Machine-learning estimates, not calculations

compound  space group  case  method  result
wurtzite GaN  P63mc  complex of a missing N atom and a Ga interstitial  estimated HSE06  binding energy of the +4 complex 0.17 eV
zinc-blende InP  F-43m  single Ga atom replacing P directly beside Y on the In sublattice  surrogate HSE06  fixed-charge binding energy (q = -2) -0.1 eV
rutile SnO2  -  first-neighbour pair formed by an extra Cl atom between lattice sites and a single Sn vacancy  ML-estimated HSE06  energy released by the reaction v_Sn(0) + Cl_i(+2) → v_Sn–Cl_i(+2) 2.51 eV
CoSi2  Fm-3m  Sn migration by the vacancy mechanism, fluorite-type, on Si's site, paired with a vacancy of Si  surrogate r2SCAN  energy barrier for diffusion (excluding formation) 2.15 eV
beta-Ga2O3  C2/m  sodium in place of one gallium atom beside lithium replacing a gallium atom  surrogate HSE06  Fermi-level-dependent binding energy at the host's own trapped hole's level 1.62 eV
CuAu-I ordered InGaAs2  -  nearest-neighbour configuration of a vacant As site and the Ba-on-Ga substitution, an ordered alloy  estimated HSE06  binding energy (positive if they attract) (Fermi level at the valence band's top) 1.11 eV
C  Fd-3m  single Sn atom replacing C as a nearest neighbour of the F_i defect  ML-HSE06  binding energy, neutral complex from neutral partners 1.04 eV
diamond cubic Si  -  complex of a beryllium atom occupying a silicon site and substitutional tin on the silicon sublattice  ML-estimated HSE06  binding energy for all-neutral constituents 0.57 eV